Estimates, from a fitted model

Columns: ML-estimated band-gap energy [eV]; ML-estimated heat of formation [eV/atom]; ML-estimated nanoindentation hardness [GPa]; ML-estimated mean atomic volume [Å³ per atom]; ML-estimated incompressibility [GPa]
Cs$_{1.8}$K$_{0.2}$SeO$_4$: 5.3, -1.66, 1.2, 21.2, 23
Li$_2$MgV$_2$S$_2$O$_{13}$: 3.0, -2.17, 4.6, 11.88, 50
BeGeSb$_2$: 0.70, 0.00, 5.3, 24.8, 61
LiGd0.8In0.2Te2: 1.4, -1.31, 1.6, 28.5, 36
Cu1.78Ag0.22ZnSnS4: 1.5, -0.58, 3.0, 20.3, 69
ClCsF$_2$O$_2$ (Pca2$_1$): 6.9, -1.14, 0.62, 20.4, 11
Rb$_2$Hf(BO$_3$)$_2$: 5.6, -2.91, 6.0, 13.92, 63
NaB$_3$P$_2$O$_{10}$: 7.9, -2.60, 5.9, 10.89, 51
DyMn$_7$O$_{12}$: 1.2, -2.27, 10, 10.24, 180
Sr$_2$MgTaO$_6$: 4.5, -3.30, 11, 12.61, 150
Br2Hg3O2: 2.2, -0.56, 0.8, 21.7, 48
Pb0.9Hg0.1Te: 0.27, -0.34, 0.42, 33.0, 41
CsYSe2 (R-3m): 3.2, -2.02, 1.7, 32.0, 39
CsNb$_3$Se$_2$O$_{12}$: 3.5, -2.16, 4.6, 15.40, 56
CsIn$_{0.9}$Ga$_{0.1}$Sn$_2$Se$_6$: 1.9, -0.70, 1.6, 31.6, 20
CaAuSe: 1.2, -1.18, 1.6, 22.8, 59
ZnGeSbP (Cc): 1.1, -0.17, 6.6, 23.6, 69
Na$_3$CaMnN$_3$: 1.0, -0.53, 3.3, 14.97, 57
CdAg2GeSe4: 1.4, -0.35, 1.5, 25.8, 49
GePtS$_4$: 1.6, -0.41, 2.7, 19.89, 40
Co$_{0.99}$Fe$_{0.01}$Al$_2$O$_4$: 3.8, -2.90, 16, 9.53, 220
K5.97Rb0.03MnSe4: 2.4, -1.29, 0.67, 33.0, 22
Al$_2$Ni$_{0.9}$Fe$_{0.1}$MnO$_6$: 2.1, -2.56, 15, 9.11, 210
Cu$_{0.16}$Li$_{0.84}$AlO$_2$: 4.1, -2.93, 7.4, 10.10, 110
Si0.04Ge0.96: 0.76, -0.03, 6.8, 22.6, 75
DySBr: 3.6, -2.29, 1.8, 28.7, 27
Gd$_{0.05}$Ti$_{0.95}$O$_2$: 3.3, -3.30, 7.9, 10.96, 190
Ba$_{0.9}$Cd$_{0.1}$YCuSe$_3$: 2.0, -1.73, 2.4, 25.2, 50
Si$_{0.06}$Ge$_{0.94}$: 0.78, -0.03, 6.9, 22.4, 76
CaTiSe3: 0.34, -1.58, 2.1, 23.3, 55
Li₁.₉Rb₀.₁HgSnO₄ (No. 31): 2.9, -1.67, 3.5, 12.63, 80
Ca(LaO$_2$)$_2$: 5.2, -3.57, 5.6, 15.76, 100